AgSi23O48 (space group P1) was studied in ML-HSE06, where its electronic permittivity equals 2.5. Within ML-r2SCAN, from the Fermi surface, V2Ru3Ge (space group Cmmm) is found to have a mean plasma frequency of 3.0 eV. Within ML-HSE06, PdS2 (space group C2/c) is found to have a formation energy of -0.4 eV/atom. Within ML-r2SCAN+U, Nb2Co2Sn2Se9O3 (space group Imma) is found to have a mean electron effective mass of 0.6 m_e. Within ML-r2SCAN, NiMgS2 (space group P-3m1) (for T = 300 K) is found to have an isotopically pure lattice thermal conductivity of 9 W/(m K). Within ML-RPBE, a Ti3Al3Cu3Pd8(112) slab (space group I-4m2) is found to have an adsorption energy of Cl by RPBE of -1.7 eV. Rb2Li4TiFe2S3O4 (space group P1) was studied in ML-r2SCAN, where its static dielectric constant equals 10. a Ni3ZrO5(001) slab (space group Cmcm) was studied in an ML model of the study of adsorption in HSE06 (starting from r2SCAN's structures), where its adsorption energy of OH by HSE06 equals 0.9 eV. ML GaTe/IrTe2 was studied in ML-r2SCAN+rVV10 with HSE06 band edges (remark: this method failed a lab check), where its electron barrier equals 1.1 eV. a Na2Th2SnBiAsPt(001) slab (space group Pmm2) was studied in ML-r2SCAN+rVV10, where its surface energy equals 0.6 J/m2. Within ML-r2SCAN, Ra3TiTa4O15 (space group P21) is found to have a hole mass of 4 m_e. Fm-3m Na2O(110) on P63mc CdSe(10-10) was studied in ML-r2SCAN+rVV10 with HSE06 band edges, where its valence offset (film less substrate) equals -0.5 eV.